# ML estimates for known or invented materials (not first-principles results)

ML-HSE06 + spin-orbit coupling gives the InGaSb (In content 31.25%)–InGaAs (In content 25%) heterointerface (substrate: GaSb(001)) (remark: this method failed a lab check) a valence band offset ΔE_v (positive if lower in the second layer) of 0.4 eV. ML-HSE06 gives C4H6FKN2O6S in P-1, triclinic a predicted bandgap energy of 5.5 eV.